InGaCr₂O₆ (indium gallium chromium oxide) (R3, No. 146) by ML-r²SCAN+U => electron mass m* in the basal (ab) plane 1.41 m_0
NaAg₂AsCl₆ (R3, No. 146) by ML-r²SCAN+rVV10 => electron mass m* in the basal (ab) plane 1.59 m_0
TaNb(ZnO4)3 (R3c) by ML-r2SCAN => electron mass m* in the basal (ab) plane 4.7 m_0
Fr4Mn3F10 (I4/mmm) by ML-r²SCAN+U => electron mass m* in the basal (ab) plane 0.42 m_0
K₆SnRh₂S₇ (potassium tin rhodium sulfide) (P6₃mc, No. 186) by ML-r2SCAN => electron mass m* in the basal (ab) plane 5.5 m_0
Na2MgV2O7 (P42/mnm) by ML-r2SCAN => electron mass m* in the basal (ab) plane 21.8 m_0
Na3GaS2 (I41/amd) by ML-r2SCAN => electron mass m* in the basal (ab) plane 0.64 m_0
Sr8Y6OF32 (R-3) by ML-r2SCAN => electron mass m* in the basal (ab) plane 3.3 m_0
ordered Mg₀.₅Zn₀.₅Te (P-4m2, No. 115) by ML-r²SCAN+rVV10 => electron mass m* in the basal (ab) plane 0.161 m_0
K₂Sn₂Te₅O₇ (P3, No. 143) by ML-r2SCAN => electron mass m* in the basal (ab) plane 0.75 m_0
Li₂PbGeCl₆ (R3, No. 146) by ML-r²SCAN+rVV10 => electron mass m* in the basal (ab) plane 1.51 m_0
potassium chlorate (R3, No. 146) by ML-r2SCAN => electron mass m* in the basal (ab) plane 2.64 m_0
SrB₁₂O₁₉ (P6₃mc, No. 186) by ML-r2SCAN => electron mass m* in the basal (ab) plane 0.69 m_0
CdSnTeO₆ (P321, No. 150) by ML-r2SCAN => electron mass m* in the basal (ab) plane 0.255 m_0
Al14W2Au8O39 (P-3c1) by ML-r²SCAN+U => electron mass m* in the basal (ab) plane 2.27 m_0
CsMg4As3 (P4/mmm) by ML-r2SCAN => electron mass m* in the basal (ab) plane 0.31 m_0
CsYO₂ (cesium yttrium oxide) (P6₃/mmc, No. 194) by ML-r2SCAN => electron mass m* in the basal (ab) plane 0.56 m_0
LaScMo₂O₈ (lanthanum scandium molybdenum oxide) (I-4, No. 82) by ML-r²SCAN+U => electron mass m* in the basal (ab) plane 3.0 m_0
NH₄TaBr₃ (P6₃, No. 173) by ML-r²SCAN+U+rVV10 => electron mass m* in the basal (ab) plane 6.1 m_0
Sc2GdSbO6 (I4/m) by ML-r2SCAN => electron mass m* in the basal (ab) plane 1.52 m_0
NaBa₂YF₈ (sodium barium yttrium fluoride) (I-4m2, No. 119) by ML-r2SCAN => electron mass m* in the basal (ab) plane 0.57 m_0
Li₂PbSnBr₆ (lithium lead tin bromide) (R3, No. 146) by ML-r²SCAN+rVV10 => electron mass m* in the basal (ab) plane 1.31 m_0
BeZnTe2 (I-42d) by ML-r²SCAN+rVV10 => electron mass m* in the basal (ab) plane 0.35 m_0